Output of a DFT surrogate for real and hypothetical materials (not calculations)

With an ML model of the study of adsorption in HSE06 (starting from r2SCAN's structures), we obtain for a (211)-oriented surface of DyPd3Ga4 intermetallic (Pm-3n, no. 223) a CO adsorption energy (HSE06) of -1.02 eV.
Calculations on a (02-21)-oriented surface of Th2YCN2 (P-3m1, no. 164) with an ML model of the study of adsorption in HSE06+D4 (starting from r2SCAN's structures) yield an adsorption energy ΔE_O calculated with HSE06+D4 of -2.44 eV.
Calculations on a (111)-oriented surface of dicalcium ferrite (Fmmm, no. 69) with an ML model of the study of adsorption in HSE06 (starting from r2SCAN's structures) yield an OH adsorption energy (HSE06) of 0.02 eV.
Calculations on a (10-12)-oriented surface of CaAl3 intermetallic (P6_3/mmc, no. 194) with ML-DFT (r2SCAN) yield an E_ads(O) from r2SCAN of -2.33 eV.
With ML-RPBE, we obtain for a (001)-oriented surface of Ti2W intermetallic (I4/mmm, no. 139) a DFT-RPBE CO adsorption energy of -3.15 eV.
With ML-RPBE, we obtain for a (110)-oriented surface of NaCu11P4O16 (C2/c, no. 15) a H adsorption energy (RPBE) of 0.36 eV.
Calculations on the (22-3) surface of Cu2Sn3O8 (C2/m) with ML-RPBE yield a H adsorption energy (RPBE) of -1.00 eV.
Calculations on the (100) surface of CsRbSc16Te20 (C2/m) with ML-DFT (r2SCAN) yield an E_ads(H) from r2SCAN of -0.30 eV.
Calculations on a (101)-oriented surface of Sr2PtRh intermetallic (Imm2, no. 44) with ML-DFT (r2SCAN) yield an E_ads(Cl) from r2SCAN of -2.96 eV.
With an ML model of the study of adsorption in HSE06+D4 (starting from r2SCAN's structures), we obtain for the (211) surface of Ta6PtAl (Pm-3) a HSE06-D4 adsorption energy of CO of -3.28 eV.
With an ML model of the study of adsorption in HSE06 (starting from r2SCAN's structures), we obtain for a (0001)-oriented surface of gallium phosphide (GaP3) (R-3m, no. 166) an OH adsorption energy (HSE06) of -0.05 eV.
With ML-DFT (r2SCAN), we obtain for the (101) surface of Be3Si4PdRuW (P4/mmm) an E_ads(O) from r2SCAN of -1.57 eV.
Calculations on a (010)-oriented surface of C14H13CuN5O2 (P-1, no. 2) with an ML model of the study of adsorption in HSE06 (starting from r2SCAN's structures) yield a hydrogen adsorption energy calculated with the HSE06 hybrid functional of 0.08 eV.
With ML-RPBE, we obtain for a (10-10)-oriented surface of ScPt5 intermetallic (P6/mmm, no. 191) an O adsorption energy (RPBE) of -0.78 eV.
Calculations on a (110)-oriented surface of TaIr4Be intermetallic (I4/mmm, no. 139) with an ML model of the study of adsorption in HSE06 (starting from r2SCAN's structures) yield an oxygen adsorption energy calculated with the HSE06 hybrid functional of -0.60 eV.
With ML-RPBE, we obtain for the (111) surface of CrZn2Al (P4/mmm) a Cl adsorption energy (RPBE) of -1.02 eV.